Neural-network predictions for possibly hypothetical materials.

- Fe-B-Al amorphous alloy (23 at.% B and 17 at.% Al, balance Fe): ML-DFT (r2SCAN) (remark: a learned potential made the glass; the modulus is about 15% above a fully relaxed glass's) Young's modulus 174 GPa
- a-Se-Ag-S-Ge (27 at.% Ag, 6 at.% S and 5 at.% Ge, balance Se): ML-r2SCAN+rVV10 (remark: a learned potential made the glass) Young's modulus 28.1 GPa
- a-SiN0.695 (2.680 g/cm3): ML-r2SCAN+rVV10 (remark: a learned potential made the glass) Young's modulus 187 GPa
- a-Zn-Ta-Sn-O (cation ratio Zn:Ta:Sn = 48:46:6): ML-r2SCAN+rVV10 (remark: a learned potential made the glass) Young's modulus 96 GPa
- a-Al-Zr-Lu-O (cation ratio Al:Zr:Lu = 66:25:9): ML-r2SCAN+rVV10 (remark: a learned potential made the glass) Young's modulus 143 GPa
- a-As-Se-Ge (30 at.% Se and 21 at.% Ge, balance As): ML-r2SCAN+rVV10 (remark: a learned potential made the glass) Young's modulus 26.3 GPa
- amorphous Al67Ti18Zr10Si5 oxide: ML-r2SCAN+rVV10 (remark: a learned potential made the glass) Young's modulus 146 GPa
- amorphous Si54Fe46 oxide: ML-r2SCAN+rVV10 (remark: a learned potential made the glass) Young's modulus 64 GPa
- amorphous C73La27 at 2.289 g/cm³: ML-r2SCAN+rVV10 (remark: a learned potential made the glass) Young's modulus 115 GPa
- a-Mo-H-Si-O (10 at.% H, 7 at.% Si and 5 at.% O, balance Mo, 3.112 g/cm3): ML-r2SCAN+rVV10 (remark: a learned potential made the glass) Young's modulus 324 GPa
- amorphous Nb43Ti30Te27 oxide: ML-r2SCAN+rVV10 (remark: a learned potential made the glass) Young's modulus 72 GPa
- amorphous C67Y33 oxynitride with 35% N: ML-r2SCAN+rVV10 (remark: a learned potential made the glass) Young's modulus 87 GPa
- amorphous Co43C34B11N12 at 2.341 g/cm³: ML-r2SCAN+rVV10 (remark: a learned potential made the glass) Young's modulus 209 GPa
- a-Sn-Ga-In-Zn-O (cation ratio Sn:Ga:In:Zn = 32:26:25:17): ML-r2SCAN+rVV10 (remark: a learned potential made the glass) Young's modulus 116 GPa
- a-Al21.5B16Zr8.2O17.4N36.9: ML-r2SCAN+rVV10 (remark: a learned potential made the glass) Young's modulus 162 GPa
- a-IGTO (Sn:Ga:In = 74:19:7): ML-r2SCAN+rVV10 (remark: a learned potential made the glass) Young's modulus 129 GPa